However they are worded, all statements below give machine-learned estimates of the named method's results, not calculations or measurements. Some random noise has been added.

In the ML-predicted HSE06 description of the InZn2V complex in diamond-cubic Ge (Fd-3m), the total binding energy (neutral cluster relative to all its separate neutral parts, positive if bound) is 3.1 eV.
For the interstitial trapping energy (energy before capture minus energy after, neutral charge states throughout) for the defect in germanium made by adding interstitial ruthenium to a cluster of three N substituted next to a vacancy, the ML-predicted HSE06 value is about 1.4 eV.
For a Ca atom occupying a Ge lattice site next to a W atom occupying a Si lattice site in zincblende Si₀.₅Ge₀.₅ (F4̄3m, No. 216, ordered mixed crystal), we find the ML-predicted HSE06 binding energy (positive if they attract) (between neutral defects) to be 2.5 eV.
Turning to a defect pair of a cobalt-on-silicon substitution and an iron interstitial in zinc-blende SiGe (No. 216, ordered alloy structure), the ML-predicted HSE06 binding energy (positive if they attract) (between neutral defects) amounts to about 1.9 eV.
